| Crystal | Symmetry | Functional | Shear modulus [GPa] |
|---|---|---|---|
| Pd2ScLaGe2 | #164 | ML-DFT-r2SCAN | 50 |